Learned estimates of DFT results for real and hypothetical materials

With ML-HSE, we obtain for the (001) surface of Bi2S3 (P21/m) (from the bulk band edges) an ionization potential of 6.36 eV.

Calculations on the (103) surface of CaAg2O2 (I41/amd) (from the bulk band edges) with ML-HSE yield an ionization potential of 5.12 eV.